Estimates from a network trained on simulations for known or invented materials.

When Ir$_{2}$Ni$_{3}$MgCe$_{2}$O$_{12}$ [R3m] is calculated with ML-r2SCAN (remark: without LO-TO splitting), the highest-frequency Γ mode without LO–TO splitting is 674 1/cm.
When CoTi$_{6}$Ge$_{2}$ [P$\bar{6}$2m] is calculated with ML-HSE06, the estimated VBM–CBM gap is 0.0 eV.
When MgB$_{12}$H$_{12}$ [R3] is calculated with ML-HSE06, the estimated VBM–CBM gap is 6.4 eV.
We ran ML-r²SCAN+rVV10 on B-terminated rhombohedral MoB2-structured MoB$_{2}$(0001) covered by Mo(110) (remark: this method failed a lab check) and found that its work of separation is 5.3 J m-2.
We ran ML-r2SCAN on a dilute Si solute in Pd [Fm-3m] and found that its impurity solution energy relative to its pure element is -1.8 eV.
When BGa$_{2}$Al$_{2}$Sb$_{5}$ [C2] is calculated with ML-r2SCAN, the r2SCAN electronic dielectric constant is 13.
We ran ML-HSE06 on Pt vacancy in Li2Pt(BrO3)6 [P3] (remark: further charges may be stable) and found that its charge-state transition level (0/1-) referenced to the VBM is 1.9 eV.
When BiCu$_{2}$Mg [P$\bar{3}$] is calculated with ML-r²SCAN+rVV10, the E$_{form}$ is 0.0 eV per atom.